Approximate values from a learned model (not first-principles results):

We ran ML-r2SCAN+rVV10 on amorphous Si68Fe32 oxynitride with 11% N (remark: a learned potential made the glass) and found that its Young's modulus is 80 GPa. We ran ML-r2SCAN+rVV10 on Te<sub>0.76</sub>Si<sub>0.17</sub>Sb<sub>0.07</sub> glass (remark: a learned potential made the glass) and found that its Young's modulus is 17.4 GPa. We ran ML-r2SCAN+rVV10 on amorphous Ti35Si33Zr32 oxide (remark: a learned potential made the glass) and found that its Young's modulus is 99 GPa. When amorphous Si58In29Zr13 oxide is calculated with ML-r2SCAN+rVV10 (remark: a learned potential made the glass), the Young's modulus is 79 GPa. When Te<sub>0.61</sub>Ge<sub>0.23</sub>Sb<sub>0.16</sub> glass is calculated with ML-r2SCAN+rVV10 (remark: a learned potential made the glass), the Young's modulus is 22.5 GPa. When Se<sub>0.65</sub>Si<sub>0.2</sub>Te<sub>0.15</sub> glass is calculated with ML-r2SCAN+rVV10 (remark: a learned potential made the glass), the Young's modulus is 12.9 GPa. We ran ML-DFT (r2SCAN) on non-crystalline Co<sub>0.8</sub>B<sub>0.13</sub>Mo<sub>0.07</sub> (remark: a learned potential made the glass; the modulus is about 15% above a fully relaxed glass's) and found that its Young's modulus is 170 GPa. When amorphous Zr77Al23 oxynitride with 32% N is calculated with ML-r2SCAN+rVV10 (remark: a learned potential made the glass), the Young's modulus is 151 GPa. We ran ML-r2SCAN+rVV10 on Te<sub>0.42</sub>S<sub>0.32</sub>Sb<sub>0.2</sub>Ge<sub>0.06</sub> glass (remark: a learned potential made the glass) and found that its Young's modulus is 19.8 GPa. When Zr<sub>0.95</sub>Nb<sub>0.05</sub>O<sub>2.02</sub> glass is calculated with ML-r2SCAN+rVV10 (remark: a learned potential made the glass), the Young's modulus is 138 GPa. When amorphous Nb25Sb10Se65 is calculated with ML-r2SCAN+rVV10 (remark: a learned potential made the glass), the Young's modulus is 29.9 GPa. When Se<sub>0.36</sub>Te<sub>0.23</sub>Ge<sub>0.21</sub>As<sub>0.2</sub> glass is calculated with ML-r2SCAN+rVV10 (remark: a learned potential made the glass), the Young's modulus is 18.3 GPa. We ran ML-r2SCAN+rVV10 on titanium aluminum zinc oxynitride glass (Al/(Ti+Al+Zn) = 0.32, Zn/(Ti+Al+Zn) = 0.22, N/(N+O) = 0.06) (remark: a learned potential made the glass) and found that its Young's modulus is 129 GPa. We ran ML-r2SCAN+rVV10 on Si<sub>0.6</sub>Nb<sub>0.22</sub>Ca<sub>0.18</sub>O<sub>1.93</sub> glass (remark: a learned potential made the glass) and found that its Young's modulus is 63 GPa. We ran ML-r2SCAN+rVV10 on hafnium silicon oxynitride glass (Si/(Hf+Si) = 0.37, N/(N+O) = 0.27) (remark: a learned potential made the glass) and found that its Young's modulus is 137 GPa. When silicon boron oxynitride glass (B/(Si+B) = 0.18, N/(N+O) = 0.47) is calculated with ML-r2SCAN+rVV10 (remark: a learned potential made the glass), the Young's modulus is 136 GPa.